In place of calculations or measurements, all entries below give a machine-learned model's estimate of what the named method would yield. Some random noise has been added.

For the vacancy-Co pair (V(O)–Co(Ge)) in tetragonal GeO₂, the binding energy (neutral pair from neutral constituents, positive = bound) at the ML-predicted DFT-HSE06 level of theory is 1.9 eV.
The association energy for neutral pair from neutral constituents (positive if bound) that ML-predicted DFT-HSE06 assigns to the chlorine-chlorine pair (Cl_i–Cl_i) in cubic scandia is 0.69 eV.
The short answer is that the ML-predicted DFT-HSE06 binding energy (positive if they attract) (between neutral defects) for a vanadium atom occupying a La lattice site adjacent to Pt in an interstitial position in rhombohedral LaAlO3 (R-3c, rhombohedral) is 4.2 eV.
For reference, the ML-predicted DFT-HSE06 binding energy (positive if they attract) (between neutral defects) for a nearest-neighbor N_O–Mn_i pair in ferroelectric orthorhombic hafnium oxide is 4.2 eV.
Entry for interstitial Al next to interstitial Li in BN (F-43m): ML-predicted DFT-HSE06 binding energy (positive if they attract) (between neutral defects) = 1.20 eV.
For a system consisting of F incorporated on the N sublattice next to a Cl interstitial defect in GaN (gallium nitride), the ML-predicted DFT-HSE06 Eb (neutral pair from neutral constituents, isolated defects minus complex) is 5.49 eV.
As for 1L MoTe$_2$ containing antimony on the Mo sublattice and an added carbon atom on top of the layer as nearest neighbours, the binding energy (neutral pair relative to its separate neutral parts, positive if bound) with ML-predicted DFT-HSE06 comes out at 0.66 eV.
Turning to the Mn_Zr-C_Hf associate in monoclinic HfZrO₄ (HZO) (Pc, an ordered alloy), the ML-predicted DFT-HSE06 binding energy (positive if they attract) (between neutral defects) amounts to about 0.1 eV.
Checked the ML-predicted DFT-HSE06 E_bind for neutral pair from neutral constituents (positive if bound) for a pair made of sulfur replacing oxygen and a fluorine interstitial defect in rutile TiO2 (#136) and got 1.4 eV.
For the complex formed by a manganese-for-cerium substitution and gold in an interstitial position in fluorite cerium dioxide, the Eb for neutral pair from neutral constituents (> 0 is attractive) expected from ML-predicted DFT-HSE06 is about 2.8 eV.
The ML-predicted DFT-HSE06 value of the pair binding energy for neutral pair from neutral constituents (isolated defects minus complex) for a C interstitial defect neighboring a Sn vacancy in α-SnO is about 1.9 eV.
